Estimated by a model fitted to DFT

crystal, space group, system, method, remark, result
wurtzite GaN, -, vanadium interstitial neighboring a F interstitial, estimated HSE06, shallow levels aren't counted, transition level above valence band (+1/0) 2.56 eV
α-quartz GeO2, -, N–Sr defect pair (N_{i}–Sr_{Ge}), ML-HSE06, shallow levels aren't counted, transition level above valence band (-1/-2) 4.72 eV
rutile SnO2, P42/mnm, Te on O's site next to Y on Sn's site, surrogate HSE06, shallow levels aren't counted, transition level above valence band (+3/+1) 1.17 eV
zincblende GaAs, -, H–Ta defect pair (H_{i}–Ta_{Ga}), surrogate HSE06, shallow levels aren't counted, transition level above valence band (0/-1) 1.29 eV
alpha-Al2O3, R-3c, C on O's site next to S on O's site, ML-predicted HSE06, shallow levels aren't counted, transition level above valence band (+1/0) 3.17 eV
o-HfO2, #29, K–Y defect pair (K_{i}–Y_{Hf}), ML-predicted HSE06, shallow levels aren't counted, transition level above valence band (+1/0) 0.47 eV
monoclinic ZrO2, #14, O–N defect pair (O_{i}–N_{O}), surrogate HSE06, shallow levels aren't counted, transition level above valence band (+3/+2) 1.77 eV
cubic Y2O3, Ia-3, interstitial H next to interstitial N, surrogate HSE06, shallow levels aren't counted, transition level above valence band (+4/+3) 0.3 eV
ordered Hf0.5Zr0.5O2, #7, "Ga–Cu defect pair (Ga_{Zr}–Cu_{Zr}), an ordered alloy", ML-HSE06, shallow levels aren't counted, transition level above valence band (0/-1) 1.06 eV
zincblende Si0.5Ge0.5, -, "Cu–Cr defect pair (Cu_{i}–Cr_{i}), an ordered alloy", ML-HSE06, shallow levels aren't counted, transition level above valence band (+1/0) 0.81 eV
BN, #216, Na–Mg defect pair (Na_{B}–Mg_{B}), ML-estimated HSE06, shallow levels aren't counted, transition level above valence band (0/-1) 1.23 eV
α-quartz SiO2, #154, vacancy–Sc defect pair (V_{Si}–Sc_{Si}), estimated HSE06, shallow levels aren't counted, transition level above valence band (-2/-3) 6.02 eV
4H-SiC, -, vacancy–P defect pair (V_{C}–P_{C}), estimated HSE06, shallow levels aren't counted, transition level above valence band (+3/+1) 1.09 eV
cubic diamond (C), -, Co–As defect pair (Co_{i}–As_{C}), estimated HSE06, shallow levels aren't counted, transition level above valence band (+1/0) 2.9 eV
wurtzite AlN, #186, vanadium interstitial neighboring a Mo-for-Al substitution, ML-HSE06, shallow levels aren't counted, transition level above valence band (0/-1) 4.57 eV
cubic In2O3, -, C–Al defect pair (C_{In}–Al_{In}), ML-HSE06, shallow levels aren't counted, transition level above valence band (+3/+2) 0.21 eV
beta-Si3N4, P63/m, Mn on Si's site next to P on Si's site, ML-estimated HSE06, shallow levels aren't counted, transition level above valence band (-1/-3) 4.95 eV
diamond cubic Si, Fd-3m, F on Si's site next to interstitial K, surrogate HSE06, shallow levels aren't counted, transition level above valence band (+2/+1) 0.28 eV
zincblende InP, -, Co–N defect pair (Co_{i}–N_{P}), estimated HSE06, shallow levels aren't counted, transition level above valence band (+2/+1) 0.25 eV
monoclinic Ga2O3, -, Se–Be defect pair (Se_{O}–Be_{Ga}), ML-predicted HSE06, shallow levels aren't counted, transition level above valence band (+1/-1) 2.03 eV